# Learned estimates of DFT results for real and hypothetical materials (not calculations)

According to ML-PBEsol with spin–orbit coupling, SrCa4LaRu2 [Pnma, orthorhombic] has an electrical resistivity at 300 K of 72 μΩ·cm.
At the ML-HSE level, Y6MnAl2 [P-62m] shows a predicted band-gap energy of 0.0 eV.